These calculated values have been blurred a little, so none is exact

{"formula": "4H-SiC", "sg": "P63mc", "case": "Ge on Si's site next to O on C's site", "xc": "approximate hybrid DFT (HSE06)", "pairing energy for neutral defects (energy cost of separating the pair) [eV]": -0.17}
{"formula": "α-alumina", "sg": "#167", "case": "Hf–vacancy defect pair (Hf_{Al}–V_{Al})", "xc": "approximate hybrid DFT (HSE06)", "remark": "v_Al can rearrange into a lower defect", "pairing energy for E_F = E_v + E_g/2 (energy cost of separating the pair) [eV]": 2.13}
{"formula": "HfZrO4", "sg": "Pc", "case": "Ta on Hf's site next to a vacancy of O, an ordered alloy", "xc": "approximate hybrid DFT (HSE06)", "pairing energy for Fermi level at the host's own trapped hole's level (energy cost of separating the pair) [eV]": -0.19}
{"formula": "cubic diamond (carbon)", "case": "Ge–P defect pair (Ge_{C}–P_{C})", "xc": "approximate hybrid DFT (HSE06)", "pairing energy for (Ge_{C}–P_{C}) (q = 0) from Ge_{C} (q = 0) + P_{C} (q = 0) (energy cost of separating the pair) [eV]": -1.6}
{"formula": "gallium arsenide", "case": "O–Si defect pair (O_{As}–Si_{Ga})", "xc": "approximate hybrid DFT (HSE06)", "pairing energy for neutral defects (energy cost of separating the pair) [eV]": 1.68}
{"formula": "β-Si3N4", "sg": "P63/m", "case": "O on N's site next to a vacancy of Si", "xc": "approximate hybrid DFT (HSE06)", "remark": "the host may rearrange around O_N–v_Si(0); O_N–v_Si can rearrange into a lower defect; v_Si can rearrange into a lower defect", "pairing energy for (O_{N}–V_{Si}) (q = 0) from O_{N} (q = +1) + V_{Si} (q = -1) (energy cost of separating the pair) [eV]": 2.68}
{"formula": "bixbyite indium oxide", "case": "F–F defect pair (F_{O}–F_{O})", "xc": "approximate hybrid DFT (HSE06)", "pairing energy for neutral defects (energy cost of separating the pair) [eV]": 0.07}
{"formula": "cubic yttrium oxide", "case": "F–N defect pair (F_{O}–N_{O})", "xc": "approximate hybrid DFT (HSE06)", "pairing energy for neutral defects (energy cost of separating the pair) [eV]": 3.1}
{"formula": "aluminum nitride", "case": "B–S defect pair (B_{Al}–S_{N})", "xc": "approximate hybrid DFT (HSE06)", "pairing energy for (B_{Al}–S_{N}) (q = -1) from B_{Al} (q = 0) + S_{N} (q = 0) + e⁻ (energy cost of separating the pair) [eV]": 1.93}
{"formula": "β-gallium oxide", "case": "Ca–Si defect pair (Ca_{Ga}–Si_{Ga})", "xc": "approximate hybrid DFT (HSE06)", "pairing energy for (Ca_{Ga}–Si_{Ga}) (q = 0) from Ca_{Ga} (q = -1) + Si_{Ga} (q = +1) (energy cost of separating the pair) [eV]": 0.76}
{"formula": "A-lanthanum oxide", "case": "Hf–Y defect pair (Hf_{La}–Y_{La})", "xc": "approximate hybrid DFT (HSE06)", "pairing energy for E_F = E_v + E_g/2 (energy cost of separating the pair) [eV]": -0.07}
{"formula": "monoclinic hafnium oxide", "sg": "#14", "case": "Ca–Cu defect pair (Ca_{Hf}–Cuᵢ)", "xc": "approximate hybrid DFT (HSE06)", "remark": "the host may rearrange around Ca_Hf(0)", "pairing energy for neutral defects (energy cost of separating the pair) [eV]": 6.4}
{"formula": "low quartz (silica)", "case": "C–Zr defect pair (C_{O}–Zr_{Si})", "xc": "approximate hybrid DFT (HSE06)", "remark": "the host may rearrange around C_O–Zr_Si(+1)", "pairing energy for (C_{O}–Zr_{Si}) (q = +1) from C_{O} (q = +1) + Zr_{Si} (q = 0) (energy cost of separating the pair) [eV]": 1.38}
{"formula": "HfSiO4", "sg": "I41/amd", "case": "P on Si's site next to a vacancy of Hf", "xc": "approximate hybrid DFT (HSE06)", "remark": "P_Si–v_Hf can rearrange into a lower defect", "pairing energy for neutral defects (energy cost of separating the pair) [eV]": 5.09}
{"formula": "zinc selenide", "case": "vacancy–H defect pair (V_{Zn}–Hᵢ)", "xc": "approximate hybrid DFT (HSE06)", "remark": "the host may rearrange around v_Zn–H_i(+1)", "pairing energy for (V_{Zn}–Hᵢ) (q = +1) from V_{Zn} (q = 0) + Hᵢ (q = +1) (energy cost of separating the pair) [eV]": 0.85}
{"formula": "cubic boron nitride", "sg": "#216", "case": "Be–S defect pair (Be_{B}–S_{N})", "xc": "approximate hybrid DFT (HSE06)", "pairing energy for neutral defects (energy cost of separating the pair) [eV]": 6.16}
{"formula": "cubic Sc2O3", "sg": "Ia-3", "case": "vacancy of O next to a vacancy of O", "xc": "approximate hybrid DFT (HSE06)", "pairing energy for (V_{O}–V_{O}) (q = -1) from V_{O} (q = -1) + V_{O} (q = 0) (energy cost of separating the pair) [eV]": 0.18}
{"formula": "diamond cubic Si", "sg": "Fd-3m", "case": "N on Si's site next to Se on Si's site", "xc": "approximate hybrid DFT (HSE06)", "pairing energy for (N_{Si}–Se_{Si}) (q = 0) from N_{Si} (q = 0) + Se_{Si} (q = 0) (energy cost of separating the pair) [eV]": 2.93}
{"formula": "zinc oxide", "case": "Cu–Sn defect pair (Cu_{Zn}–Sn_{Zn})", "xc": "approximate hybrid DFT (HSE06)", "pairing energy for (Cu_{Zn}–Sn_{Zn}) (q = +2) from Cu_{Zn} (q = 0) + Sn_{Zn} (q = +2) (energy cost of separating the pair) [eV]": -0.01}
{"formula": "cuprite cuprous oxide", "case": "N–vacancy defect pair (N_{O}–V_{Cu})", "xc": "approximate hybrid DFT (HSE06)", "remark": "the host may rearrange around v_Cu(0)", "pairing energy for p-type limit, E_F = E_v (energy cost of separating the pair) [eV]": -0.22}
{"formula": "2H-tungsten disulfide", "case": "Cl–Re defect pair (Cl_{S}–Re_{W})", "xc": "approximate hybrid DFT (HSE06)", "remark": "the donor level of Re_W is probably too deep", "pairing energy for (Cl_{S}–Re_{W}) (q = 0) from Cl_{S} (q = 0) + Re_{W} (q = 0) (energy cost of separating the pair) [eV]": 0.57}
{"formula": "gallium antimonide", "case": "Zn–vacancy defect pair (Zn_{Ga}–V_{Sb})", "xc": "approximate hybrid DFT (HSE06)", "remark": "v_Sb can rearrange into a lower defect", "pairing energy for (Zn_{Ga}–V_{Sb}) (q = 0) from Zn_{Ga} (q = -1) + V_{Sb} (q = +1) (energy cost of separating the pair) [eV]": 0.83}
{"formula": "wurtzite GaN", "sg": "P63mc", "case": "Mn on Ga's site next to interstitial F", "xc": "approximate hybrid DFT (HSE06)", "remark": "Mn_Ga–F_i can rearrange into a lower defect; F_i can rearrange into a lower defect", "pairing energy for E_F = E_v + E_g/2 (energy cost of separating the pair) [eV]": 1.01}
{"formula": "rutile germanium dioxide", "case": "F–F defect pair (F_{O}–F_{O})", "xc": "approximate hybrid DFT (HSE06)", "pairing energy for p-type limit, E_F = E_v (energy cost of separating the pair) [eV]": -0.45}